Values estimated by a neural network for materials that may not exist (not first-principles results):

Compound & Space group & Method & Shear elastic modulus [GPa] \\
\hline
Mn5Ag & #8 & ML-r2SCAN & 45.0 \\
PbP3S4 & #160 & ML-r²SCAN+rVV10 & 11.4 \\